Estimates, from a fitted model

Table. ML-estimated conduction-band effective mass [m₀].
Cd3SO2 0.154
Ag2HgSe2 0.111
InGaCu3O6 0.92
HoNi3FeO6 [R-3m] 4.21
AuAl5S8 0.61
MgZn2FeS4 5.2
Mn2SnSe4 0.419
MgEr2S4 [Fd-3m] 0.50
Tl3SbSe3 0.325
Sr4Ti5Ge4O22 [C2/m] 0.96
Cs3BiS3 1.10
InAs0.28Sb0.72 0.0166
ErZn3As3 0.415
NdTb3S6 0.60
YMoN3 1.61
Cd0.09Zn0.91Se 0.140